* Sr2Cu(PO4)2 (C2/m, monoclinic), (100) face, from the bulk band edges: ML-r²SCAN IP 6.55 eV
* Zr5Sc2Nb9VS25O13 (Pm, monoclinic), (102) face, from the bulk band edges: ML-r²SCAN IP 6.40 eV
* BaGa4O7 (C2/c, monoclinic), (111) face, from the bulk band edges: ML-HSE IP 7.12 eV
* YAlS3 (R-3, rhombohedral), (3-1-21) face, from the bulk band edges: ML-r2SCAN+rVV10 IP 6.46 eV